Throughout this document, values are a machine-learned model's estimates of what the named functional would produce, not calculations or measurements. Some random noise has been added.

Estimated segregation energy (final minus initial energy as the dopant leaves the semiconductor interior for the best interface site) for N at a site normally held by Si at the interface of Zn on SiGe(110) (remark: an idealized interface) (ML-r2SCAN): -1.60 eV.
Our ML-HSE06 estimate of the neutral complex binding energy for rutile GeO2 containing the Cu_i defect and a single O interstitial as nearest neighbours is 2.0 eV.
In the case of Nb occupying one Si site next to substitutional Zn in silicon, the neutral complex binding energy from ML-HSE06 is about 2.0 eV.
ML-r2SCAN puts the dopant segregation energy (positive if the dopant prefers the semiconductor interior to every interface site) for a single Pt interstitial at the CuAl2/Si(001) interface (remark: an idealized interface) at -3.2 eV.
When an extra S atom between lattice sites in the interfacial region of La5Si3 (relaxed from COD 1531377)/Ge(111) (remark: an idealized interface) is treated with ML-r2SCAN, the interface segregation energy (lowest-energy interface site minus semiconductor bulk site) is -4.5 eV.
With the ML-HSE06 functional, the pairing energy (isolated neutral defects minus neutral pair, positive if bound) for one Ru atom in place of a host Ge atom in the first coordination shell of interstitial Pt in SiGe (F-43m) works out to 1.4 eV.
The ML-r2SCAN value of the interfacial dopant segregation energy for an extra Au atom between lattice sites in the interfacial region of ZrGe2 (C49)/SiGe(110) (remark: an idealized interface) is about -2.9 eV.
Applied to In on the Si sublattice at the interface of V3Ge on Si(110) (remark: an idealized interface), ML-r2SCAN gives the minimum segregation energy (interface minus semiconductor interior, at the most favourable site) as -1.33 eV.
When interstitial vanadium at the Si(111) face beneath a layer of YGe (CrB type) (remark: an idealized interface) is treated with ML-r2SCAN, the solute segregation energy (energy with the dopant at its preferred interface site less that with it in the semiconductor) is -1.3 eV.
For a system consisting of a complex of an extra H atom between lattice sites and Bi substituting for O at nearest-neighbour separation in wurtzite BeO, the ML-HSE06 pair stabilization energy (energy saved by combining two neutral defects into a neutral complex) is 3.8 eV.
Density functional theory with ML-r2SCAN puts the best-site segregation energy for a single Ni interstitial in the interfacial region of Mg/Si(110) (remark: an idealized interface) at -0.9 eV.
In this work, the interfacial dopant segregation energy for the Sb_Si substitutional defect sitting between the Pt2Si film and the SiGe(001) surface (remark: an idealized interface) at the ML-r2SCAN level is about -0.39 eV.
Note on the ZrVSi/SiGe(001) interface with the Au_i defect (remark: an idealized interface): segregation energy (negative when the best interface site is more stable than a site inside the semiconductor) with ML-r2SCAN is -1.52 eV.
The entry for Ni at an interstitial site at the interface between HfGe (FeB type) and Si(111) (remark: an idealized interface) records the ML-r2SCAN dopant segregation energy as about -2.1 eV.
